# Surrogate-model predictions for real and hypothetical materials (not calculations)

RbC2AsH6Se2 (C2/c) was studied in ML-r2SCAN meta-GGA, where its static dielectric constant equals 5.0.
Within ML-r2SCANh, HfMgO6Y2 (P21/c) is found to have a static dielectric constant of 21.
C5H5NO4S (P212121) was studied in ML-HSE06 hybrid DFT, where its static dielectric constant equals 4.1.
Within ML-r2SCAN meta-GGA, AlAs4Cs2K4O16Sc (P21) is found to have a static dielectric constant of 8.
Within ML-r2SCAN0, ordered Mg1.5Cd1.5CuSe4 (P-43m) is found to have a static dielectric constant of 9.
Ba4O9Sb2 (P63/m) was studied in ML-PBE0, where its static dielectric constant equals 15.
ordered SrAl0.75In0.25SbO5 (P-43m) was studied in ML-r2SCAN+U and HSE06, where its static dielectric constant equals 13.
Ba2MgS3 (Pnma) was studied in ML-r2SCAN and r2SCAN+rVV10, where its static dielectric constant equals 11.
Within ML-r2SCAN and r2SCAN+rVV10, AsLaMgS (R3m) is found to have a static dielectric constant of 20.
Ca2Ge3O8 (P-3) was studied in ML-HSE06 hybrid DFT, where its static dielectric constant equals 11.
Cu4Li2S6Sr3 (P21212) was studied in ML-r2SCAN meta-GGA, where its static dielectric constant equals 13.
Within ML-r2SCAN and r2SCAN+rVV10, C16H18O2 (Fdd2) is found to have a static dielectric constant of 3.6.